Predictions of a model fitted to DFT (not first-principles results).

ML-r²SCAN run on ordered Si0.6Ge0.4O2 in Cm finished: clamped-ion dielectric permittivity ε(∞) = 2.65
ML-HSE run on cadmium zirconate (CdZrO3) in P4mm finished: clamped-ion dielectric permittivity ε(∞) = 4.14
ML-r²SCAN run on Sr2ScAlO5 in Cmc21 finished: clamped-ion dielectric permittivity ε(∞) = 3.52
ML-HSE run on BBaBeF7 in P21 finished: clamped-ion dielectric permittivity ε(∞) = 1.97
ML-r²SCAN run on Bi2Pd2O7 in Fd-3m finished: clamped-ion dielectric permittivity ε(∞) = 11.1
ML-HSE run on Ir2MnS9Sb2Tl3 in P-1 finished: clamped-ion dielectric permittivity ε(∞) = 10.3
ML-r2SCAN and HSE06 run on Fe2S8SiZn3 in Pc finished: clamped-ion dielectric permittivity ε(∞) = 5.79
ML-HSE run on Au2O6Sr3 in I4/mmm finished: clamped-ion dielectric permittivity ε(∞) = 4.40
ML-r2SCAN and r2SCAN+rVV10 run on HgCl2 in R-3m finished: clamped-ion dielectric permittivity ε(∞) = 3.79
ML-PBEsol+U run on AgAsBaSe4 in Ama2 finished: clamped-ion dielectric permittivity ε(∞) = 7.09
ML-HSE run on K7MgO53Ti5V7W7 in P3m1 finished: clamped-ion dielectric permittivity ε(∞) = 3.73
ML-r²SCAN run on Au3CuSe2 in I41/a finished: high-frequency dielectric constant ε∞ (r2SCAN) = 10.1
ML-HSE run on Ba2BiAlO6 in R-3m finished: clamped-ion dielectric permittivity ε(∞) = 4.13
ML-HSE run on Al7Ba3NaO16 in Pc finished: clamped-ion dielectric permittivity ε(∞) = 2.61
ML-r²SCAN run on sodium disilicate (Na2Si2O5) in I-4c2 finished: high-frequency dielectric constant ε∞ (r2SCAN) = 2.21
ML-r²SCAN run on B4GeO14SiSr4 in P1 finished: clamped-ion dielectric permittivity ε(∞) = 2.93
ML-r²SCAN run on Al4As4BeTe in Imm2 finished: high-frequency dielectric constant ε∞ (r2SCAN) = 8.2
ML-r²SCAN run on ZnAl2SiN4 in Pnma finished: high-frequency dielectric constant ε∞ (r2SCAN) = 4.49
ML-HSE run on sodium alanate (NaAlH4) in I41/a finished: clamped-ion dielectric permittivity ε(∞) = 2.97
ML-r²SCAN run on Ca7F8N6Ti3 in C2/m finished: high-frequency dielectric constant ε∞ (r2SCAN) = 4.79
ML-r²SCAN run on Bi2Mo2O9 in Pbcn finished: high-frequency dielectric constant ε∞ (r2SCAN) = 5.58
ML-HSE run on Bi2STe2 in Pnma finished: clamped-ion dielectric permittivity ε(∞) = 19.3
ML-r²SCAN run on In6MgO16Sc4 in P2/c finished: high-frequency dielectric constant ε∞ (r2SCAN) = 4.18
ML-HSE run on AgBS2 in P21 finished: clamped-ion dielectric permittivity ε(∞) = 5.50
ML-r²SCAN run on normal spinel nickel aluminate finished: clamped-ion dielectric permittivity ε(∞) = 3.58
ML-r2SCAN+U and HSE06 run on Sr2AlMoO6 in I4/mmm finished: clamped-ion dielectric permittivity ε(∞) = 4.55
ML-HSE run on KLaSe4Si in P21 finished: clamped-ion dielectric permittivity ε(∞) = 4.84
ML-HSE run on PdTaBO6 in P42/m finished: clamped-ion dielectric permittivity ε(∞) = 6.06
ML-HSE run on calcium metavanadate (CaV2O6) in C2/m finished: clamped-ion dielectric permittivity ε(∞) = 3.57
ML-HSE run on Ca2CsSbS4 in Fmm2 finished: clamped-ion dielectric permittivity ε(∞) = 5.05
ML-r²SCAN run on CrNaSe2 in P21/c finished: high-frequency dielectric constant ε∞ (r2SCAN) = 8.4
ML-r2SCAN+rVV10 and PBEsol+U run on Rb2ScF5 in Pnma finished: clamped-ion dielectric permittivity ε(∞) = 2.24